Au6 Mg1 Zn6 in P6/mmm, neutral vacant gold site (Va(Au)), Au-rich limit by ML-r2SCAN meta-GGA → defect formation enthalpy ΔH_f 0.69 eV
Ca3Sb2Se in Pbam, neutral Sb vacancy, Sb-rich by ML-r2SCAN+rVV10 → defect formation enthalpy ΔH_f 1.25 eV
MoSeS (molybdenum sulfide selenide) in P-6m2, neutral vacant selenium site (Va(Se)), Se-rich limit by ML-r2SCAN+rVV10 → defect formation enthalpy ΔH_f 2.60 eV
BaIrGa in P-62m, neutral Ga vacancy, Ga-rich by ML-r2SCAN meta-GGA → defect formation enthalpy ΔH_f 1.76 eV
Ca1 Ga1 Sr1 in Pnma, neutral vacant gallium site (Va(Ga)), Ga-rich limit by ML-r2SCAN meta-GGA → defect formation enthalpy ΔH_f 1.11 eV
AuGa2Sn2As5 in C2, neutral Au vacancy, Au-rich by ML-r2SCAN meta-GGA → defect formation enthalpy ΔH_f 0.64 eV
Ag4 Ba3 Bi4 in Immm, neutral vacant barium site (Va(Ba)), Ba-rich limit by ML-r2SCAN meta-GGA → defect formation enthalpy ΔH_f 3.38 eV
Co2 Si2 Zr1 in I4/mmm, neutral vacant cobalt site (Va(Co)), Co-rich limit by ML-r2SCAN meta-GGA → defect formation enthalpy ΔH_f 1.63 eV